Estimates only: a machine-learned model predicted what each named method would give, and no value below is a calculation or measurement. Some random noise has been added.

For the segregation energy (final minus initial energy as the dopant leaves the semiconductor interior for the best interface site) of an extra chlorine atom between lattice sites at the interface between Lu3Si5 and Ge(100) (remark: an idealized interface), ML-predicted r2SCAN meta-GGA yields about -4.2 eV.
The short answer is that the ML-predicted r2SCAN meta-GGA relaxed film-substrate work of separation for the Mo(110)/C-terminated W2C(110) interface with a sheet density of 5.0e14 magnesium atoms per cm² (remark: not checked against measurements) is about 2.5 J/m2.
[ML-predicted HSE06 hybrid DFT] The pairing energy (neutral defects, positive if bound) for Be on Ga's site next to interstitial N in wurtzite GaN (P63mc) is 0.7 eV.
The ML-predicted HSE06 hybrid DFT prediction for the complex binding energy (neutral defects, positive means attraction) of P on Al's site next to vanadium on Al's site in rhombohedral LaAlO3 (R-3c) is 0.6 eV.
For reference, the ML-predicted HSE06 hybrid DFT total neutral-cluster binding energy for a complex of one vacancy and one Se and three In on adjoining lattice sites in α-Ge is 5.3 eV.
The ML-predicted HSE06 hybrid DFT result for the defect binding energy (pair and separate parts all uncharged, positive means bound) of an added gold atom on top of the layer in the first coordination shell of zirconium substituting for W in 1L WS2 is 1.2 eV.
